compound  functional  interfacial energy [J/m2]
interface between Ni$_2$B and 4H-SiC(0001)  ML-DFT (r2SCAN)  1.71
interface between Mg$_2$Y and InGaP$_2$(001)  ML-DFT (r2SCAN)  -1.41